- orthorhombic TiSi(210) deposited on rhombohedral InGaZnO4(11-20): ML-r2SCAN+rVV10 with HSE06 band edges (remark: this method failed a lab check) electron barrier -0.04 eV